## amorphous B-Se-As (34 at.% Se and 17 at.% As, balance B)
ML-DFT (r2SCAN) results
remark: a learned potential made the glass
zero-frequency dielectric constant: 10.4

## amorphous Ta-As-Co-Sb (29 at.% As, 19 at.% Co and 14 at.% Sb, balance Ta)
ML-DFT (r2SCAN) results
remark: a learned potential made the glass
zero-frequency dielectric constant: 20.0

## amorphous titanium strontium silicon boron oxide (Sr/(Ti+Sr+Si+B) = 0.2, Si/(Ti+Sr+Si+B) = 0.19, B/(Ti+Sr+Si+B) = 0.15)
ML-DFT (r2SCAN) results
remark: a learned potential made the glass
zero-frequency dielectric constant: 13.4

## amorphous Zn61Zr27Hf12 oxide
ML-DFT (r2SCAN) results
remark: a learned potential made the glass
zero-frequency dielectric constant: 17.8

## amorphous Se-Sb-V (34 at.% Sb and 17 at.% V, balance Se)
ML-DFT (r2SCAN) results
remark: a learned potential made the glass
zero-frequency dielectric constant: 24.8

## amorphous SiBTaON (23.9 at.% Si, 10.4 at.% B, 4.2 at.% Ta, 36.2 at.% O and 25.2 at.% N)
ML-DFT (r2SCAN) results
remark: a learned potential made the glass
zero-frequency dielectric constant: 6.41

## amorphous tantalum zirconium silicon oxide (Ta₀.₈₁Zr₀.₁₃Si₀.₀₆O₂.₄₀₅)
ML-DFT (r2SCAN) results
remark: a learned potential made the glass
zero-frequency dielectric constant: 17.9

## amorphous Si80La14Zn6 oxide
ML-DFT (r2SCAN) results
remark: a learned potential made the glass
zero-frequency dielectric constant: 6.41

## amorphous aluminum germanium oxide (Al₀.₇₉Ge₀.₂₁O₁.₆₀₅)
ML-DFT (r2SCAN) results
remark: a learned potential made the glass
zero-frequency dielectric constant: 8.9

## amorphous Zn56Y29W15 oxide
ML-DFT (r2SCAN) results
remark: a learned potential made the glass
zero-frequency dielectric constant: 16.6

## amorphous As48S29Si23
ML-DFT (r2SCAN) results
remark: a learned potential made the glass
zero-frequency dielectric constant: 8.7

## amorphous Al51C34H12O3 at 2.075 g/cm³
ML-DFT (r2SCAN) results
remark: a learned potential made the glass
zero-frequency dielectric constant: 10.8

## amorphous Nb50Ge28Ga22 oxide
ML-DFT (r2SCAN) results
remark: a learned potential made the glass
zero-frequency dielectric constant: 13.0

## amorphous Nb68Ga19Cu13 oxide
ML-DFT (r2SCAN) results
remark: a learned potential made the glass
zero-frequency dielectric constant: 19.7

## amorphous SiZrON (28.6 at.% Si, 11.1 at.% Zr, 21.7 at.% O and 38.6 at.% N)
ML-DFT (r2SCAN) results
remark: a learned potential made the glass
zero-frequency dielectric constant: 11.9

## amorphous P-As-Sn-Ge (21 at.% As, 21 at.% Sn and 12 at.% Ge, balance P)
ML-DFT (r2SCAN) results
remark: a learned potential made the glass
zero-frequency dielectric constant: 22.5